Learned estimates of DFT results for materials that may not exist (not simulated directly):

With ML-r2SCAN, we obtain for Y₂MoN₃ (Pnma) an average linear thermal expansivity at T = 300 K of 7.2 ×10⁻⁶ K⁻¹.

Calculations on ordered Rb₀.₅K₁.₅ZnSn (Pm) with ML-r2SCAN yield a hole effective mass m_h* of 1.31 m_0.

With ML-r2SCAN, we obtain for Pd3Re on amorphous Al2O3 with 4.5 O/nm² between them (remark: a learned potential made the glass; this method failed a lab check) an effective metal work function of 5.64 eV.

With ML-PBEsol, we obtain for NpCrSiRh₂ (P4mm) an electrical resistivity at 300 K of 62 μΩ-cm.

With ML-HSE06, we obtain for a (010) slab of Ca(H₂SeO₄)₂·H₂O (P1̄) (from the bulk band edges) a VBM depth below vacuum of 8.37 eV.

With ML-r2SCAN+rVV10, we obtain for Si₁₄H₂₀LiS (P2₁/m) an electron effective mass m* of 1.26 m_0.

Calculations on a Fm3̄m Ir(111) contact to Fd3̄m La₂Zr₂O₇(110) with ML-r2SCAN+rVV10 with HSE06 band edges (remark: this method failed a lab check) yield a barrier height Φ_Bn of 2.62 eV.

Calculations on ordered Ba₂.₅Sr₂.₅In₂Si₂P₈ (C2/c) with ML-r2SCAN yield a hole effective mass m_h* of 1.11 m_0.

Calculations on P6₃/mmc MoTe₂(0001) with a R3̄c Al₂O₃(0001) overlayer with ML-r2SCAN+rVV10 with HSE06 band edges yield a valence band offset E_v(film) − E_v(substrate) of -2.10 eV.

With ML-r2SCAN, we obtain for Hf₂PtGa₃ (P4/mmm) a bare plasma frequency ω_pl of 4.66 eV.

Calculations on Ru₂NbO₆ (Pmmn) with ML-HSE06 yield an estimated E_gap of 0.13 eV.

Calculations on SnGe₂O₄ (P4₂/mbc) with ML-r2SCAN yield an ε_s of 11.9.

Calculations on Cmce Ga(001) covered by Pnnm Zr₂Se(110) with ML-r2SCAN+rVV10 (remark: this method failed a lab check) yield a work per unit area to separate the interface into two free surfaces of 2.84 J m-2.

Calculations on bilayer VF4 with ML-r2SCAN+rVV10 (remark: this method failed a lab check) yield an energy per unit area required to separate the layers of 0.268 J m-2.

With ML-r2SCAN, we obtain for Hf₇Cd₇FePt₃₉ (Amm2) a bulk modulus K of 220 GPa.

Calculations on the Sc₂Pt–InP(001) interface with ML-r2SCAN yield a γ_int of -0.73 J m-2.